Estimates only: a machine-learned model predicted what each named method would give, and no value below is a calculation or measurement. Some random noise has been added.

As for an interface between Pd (fcc) and Si(001) containing an interstitial Li atom (remark: an idealized interface), the segregation energy (best interface site versus semiconductor bulk, negative values favour pile-up) with estimated r2SCAN comes out at -1.23 eV.
Here the association energy (energy released on pairing, with all species neutral) for GeO2 (P3121) containing Al occupying one Ge site and substitutional Pt on the Ge site as nearest neighbours is given by estimated HSE06 as 1.4 eV.
Here the neutral complex binding energy for zinc-blende BAs containing Hf at an interstitial site and interstitial Mo as nearest neighbours is given by estimated HSE06 as 1.6 eV.
Estimated pair binding energy (energy of the isolated neutral defects minus that of the neutral pair) for a single F atom replacing O and a single Bi atom replacing Sc on neighbouring sites in Sc2O3 (estimated HSE06): about 0.80 eV.
The table lists the estimated HSE06 incremental binding energy (separate cluster and interstitial minus the combined complex, all neutral) for a single B2V defect in germanium with one Al atom in an interstitial position attached as 6.2 eV.
Property: pair stabilization energy (energy saved by combining two neutral defects into a neutral complex); system: Ru at an interstitial site and Zn on the W sublattice in adjacent positions in the bulk 2H-WSe2 lattice; estimated HSE06 value: 3.0 eV.
